Values estimated by a neural network for materials that may not exist (not simulated directly).

## F-43m CdTe(110) on I-43d Cu15Ge4(100)
ML-r2SCAN+rVV10 results
closest atomic contact across the interface: 2.5 Å

## chalcopyrite MgGeAs₂ (110) grown on half-Heusler ThNiSn (110)
ML-r2SCAN+rVV10 results
closest atomic contact across the interface: 2.4 Å